* C$_{19}$H$_{17}$NS (P$\bar{1}$, no. 2), Ga replacing C (GaC), optimal growth conditions for forming the defect: ML-r²SCAN with HSE06 band edges (remark: further charges may be stable) formation energy with the Fermi level at midgap 3.75 eV
* amorphous Sm$_{0.9}$Sc$_{0.1}$O$_{1.5}$ on a GaN substrate: ML-r²SCAN with hybrid band edges (remark: a learned potential made the glass; this method failed a lab check; 4f levels left out) CBO (insulator relative to the semiconductor) 1.25 eV
* LaAl$_2$P$_3$ (Cc, no. 9): ML-r²SCANh low-frequency dielectric constant 16.6
* CaBeAsP (P2$_1$/m, no. 11): ML-DFT-r2SCAN low-frequency dielectric constant 15.0
* amorphous Al$_2$O$_3$ with a crystalline Re$_3$WC$_4$ metal gate: ML-DFT-r2SCAN (remark: a learned potential made the glass) unrelaxed interfacial separation energy per unit area 1.31 J/m²
* BeInAlSiAs4 (I-4), (001) surface: ML-DFT-r2SCAN surface formation energy 0.98 J/m²
* ordered LiMn$_5$Te$_{1.5}$Se$_{4.5}$ (P6$_3$/mmc, no. 194): ML-DFT-r2SCAN ΔH$_f$ -0.87 eV atom⁻¹
* Sr$_2$Ge(001) on Sr$_2$Sn(001): ML-r²SCAN+rVV10 (remark: this method failed a lab check) W$_{sep}$ 1.10 J/m²
* IrPd4Ru12Pt8Rh3 (Pmmm), (301) surface: ML-DFT-r2SCAN F adsorption energy (r2SCAN) -0.33 eV
* V$_6$Zn$_3$Hg$_{12}$Se$_{15}$S$_8$ (Pmmm, no. 47): ML-DFT-r2SCAN bulk modulus B$_0$ 42.4 GPa
* Mg$_{0.74}$P$_{0.26}$O$_x$ glass: ML-r²SCAN+rVV10 (remark: a learned potential made the glass) material density 2.98 g cm⁻³
* GeC (germanium carbide) (R3m, no. 160), As replacing Ge (AsGe): ML-DFT-HSE06 (remark: further charges may be stable) transition level ε(0/+) measured from the VBM 2.51 eV
* YIn on AlGaAs2(001): ML-r²SCAN with HSE06 band edges (remark: this method failed a lab check) n-type Schottky barrier 0.51 eV
* Rb3Br2Cl (I4/mmm): ML-r²SCAN+rVV10 average electron effective mass 0.41 m₀
* 2L-NbPS$_4$: ML-r²SCAN+rVV10 (remark: this method failed a lab check) work of separation W$_{sep}$ 0.257 J/m²
* Ba10CuZn4W5S30 (P-1): ML-r²SCAN+U ΔH$_f$ -1.42 eV atom⁻¹
* double perovskite Sm$_2$CoMnO$_6$, pair of Mn_O and O_Mn antisite defects, charge: 0: ML-r²SCAN+U site-exchange energy for two neighboring atoms 8.99 eV
* Mg$_2$TlCd$_8$AsO$_{14}$ (I$\bar{4}$, no. 82): ML-r²SCAN and r²SCAN+rVV10 high-frequency dielectric constant 4.84
* wolframite nickel tungstate, neutral W-site vacancy (VW), at the W-rich extreme: ML-DFT-r2SCAN defect formation energy 13.60 eV
* Be$_9$Zn$_7$H$_{10}$C$_{15}$O$_{21}$ (P$\bar{1}$, no. 2): ML-DFT-r2SCAN (remark: without LO-TO splitting) top zone-centre optical mode 3102 cm⁻¹
* Al$_{0.8125}$In$_{0.1875}$Sb/Al$_{0.125}$In$_{0.875}$P heterojunction (substrate: GaAs(001)): ML-HSE06 + SOC (remark: this method failed a lab check) conduction band offset of the second layer with respect to the first layer 0.09 eV
* NiAs$_2$O$_6$ (C2/m, no. 12), antisite As on the Ni sublattice (AsNi): ML-DFT-HSE06 (remark: further charges may be stable) transition level ε(0/+) measured from the VBM 3.73 eV
* C12H24Br2CrMn2N4O8 (P-1): ML-r²SCAN+rVV10 effective mass of a hole (m*$_h$) 26.6 m₀
* Li$_2$CdO$_2$ (Pbcn, no. 60), neutral O-site vacancy (VO), at the O-rich extreme: ML-DFT-r2SCAN defect formation energy 3.90 eV
* Hg0.4375Mg0.5625S0.375Se0.625/Hg0.0625Cd0.375Mg0.5625S0.875Te0.125 on Hg0.375Cd0.625S(001): ML-HSE06 + SOC (remark: this method failed a lab check) conduction band offset of the second layer with respect to the first layer 0.56 eV
* ordered Ga$_{0.5}$Al$_{0.5}$SiAs (P3m1, no. 156): ML-r²SCAN+rVV10 estimated energy band gap 1.03 eV
* PdGa (P6$_3$/mmc, no. 194), pair of Ga_Pd and Pd_Ga antisite defects, charge: 0: ML-DFT-r2SCAN site-exchange energy for two neighboring atoms 1.75 eV
* SnSi2Se3S3 (R3): ML-r²SCAN+rVV10 (remark: without LO-TO splitting) top zone-centre optical mode 560 cm⁻¹
* ordered CdS$_{0.5}$Se$_{0.5}$ (P$\bar{4}$m2, no. 115), antisite S on the Cd sublattice (SCd), optimal growth conditions for forming the defect: ML-r²SCAN+rVV10 with HSE06 band edges (remark: further charges may be stable) formation energy with the Fermi level at midgap 2.12 eV
* Ag$_2$SrGeTe$_4$ (I$\bar{4}$2m, no. 121), pair of Ag_Sr and Sr_Ag antisite defects, charge: 0: ML-r²SCAN+rVV10 site-exchange energy for two neighboring atoms 1.08 eV
* Bi (bismuth) (R$\bar{3}$m, no. 166), dilute W impurity: ML-r²SCAN+rVV10 solution enthalpy referenced to the pure solute element 3.96 eV
* ScNi$_2$Ga on Si(110), with segregated Ca: ML-DFT-r2SCAN interfacial energy γ -0.19 J/m²